Estimates for ideal, clean interfaces

We ran ML-estimated r²SCAN+rVV10 on cubic LuPd(100)/cubic TmMg(100) and found that its work of separation per unit area is 3 J/m2. We ran ML-estimated r²SCAN+rVV10 on CaFe2O4-type SrY2O4(001)/orthorhombic SrGd2O4(001) and found that its work of separation per unit area is 2.18 J/m2.